{"formula": "V(110) coating on InTaO4(010)", "xc": "ML-r2SCAN+rVV10 with HSE06 band edges", "n-type Schottky barrier [eV]": 1.08}
{"formula": "monolayer InSe on Cr(110)", "xc": "ML-r2SCAN+rVV10 with HSE06 band edges", "remark": "this method failed a lab check", "n-type Schottky barrier [eV]": 0.93}
{"formula": "amorphous Hf0.58Zr0.36Sr0.06O1.94", "xc": "ML-r2SCAN+rVV10", "remark": "a learned potential made the glass", "density (d) [g/cm^3]": 7.72}
{"formula": "La7Al", "sg": "Fm-3m, No. 225", "case": "(110) facet", "xc": "ML-DFT-PBEsol", "electron work function [eV]": 2.90}
{"formula": "amorphous Sr–Cs (90 at.% Sr and 10 at.% Cs)", "xc": "ML-r2SCAN+rVV10", "remark": "a learned potential made the glass", "formation energy relative to the pure elements [eV/atom]": -0.02}
{"formula": "Sr6CdZr(BO3)6", "sg": "R-3, No. 148", "xc": "ML-r2SCANh", "remark": "without LO-TO splitting", "highest optical phonon frequency at Γ [1/cm]": 1347}
{"formula": "Pd13In2", "sg": "R-3, No. 148", "case": "(10-17) facet", "xc": "ML-DFT-r2SCAN", "γ_surf [J/m^2]": 1.45}
{"formula": "amorphous SiMgOxNy (Si:Mg = 68:32, O:N = 31:69)", "xc": "ML-r2SCAN+rVV10", "remark": "a learned potential made the glass", "density (d) [g/cm^3]": 2.92}
{"formula": "amorphous Te32Ge28Se40", "xc": "ML-r2SCAN+rVV10", "remark": "a learned potential made the glass", "formation energy relative to the pure elements [eV/atom]": -0.07}
{"formula": "Sc2SnS5", "sg": "Pbam", "xc": "ML-DFT-HSE06", "estimated E_gap [eV]": 1.04}
{"formula": "Zr5Al2N3", "sg": "R-3", "case": "Al and Zr on each other's sites, charge: 0", "xc": "ML-DFT-r2SCAN", "swap energy ΔE_swap for two nearby atoms [eV]": 2.85}
{"formula": "MoN(11-20) deposited on CaI2(0001), coincidence cell 2", "xc": "ML-r2SCAN+rVV10 with HSE06 band edges", "remark": "this method failed a lab check", "n-type Schottky barrier [eV]": 0.80}
{"formula": "TiN(001) coating on MgTiO3(10−14)", "xc": "ML-r2SCAN+rVV10 with HSE06 band edges", "n-type Schottky barrier [eV]": 0.65}
{"formula": "TiAl3(001) deposited on Sr3Ti2O7(001)", "xc": "ML-r2SCAN+rVV10 with HSE06 band edges", "remark": "this method failed a lab check", "n-type Schottky barrier [eV]": 0.00}
{"formula": "gallium", "sg": "Fm-3m, No. 225", "case": "rhodium dissolved at low concentration", "xc": "ML-DFT-r2SCAN", "impurity solution energy relative to its pure element [eV]": -1.31}
{"formula": "CuAgGa4", "sg": "P4/mmm", "case": "(001) surface", "xc": "ML-DFT-r2SCAN", "electron work function [eV]": 4.20}